C$_{18}$H$_{13}$ClW$_{2}$O (space group P-1, no. 2) by ML-r²SCAN+rVV10 => m$_{h}$* 15.7 m_0
Y$_{2}$HgO$_{4}$ (space group C2/m, no. 12) by ML-DFT (r2SCAN) => m$_{h}$* 3.21 m_0